Machine-learning estimates for real and hypothetical materials:

We ran ML-HSE06 + SOC on indium arsenide/Zn0.5625Mg0.4375Se0.125Te0.875 (substrate: GaP(001)) (remark: this method failed a lab check) and found that its electron barrier from the first layer into the second is 0.8 eV.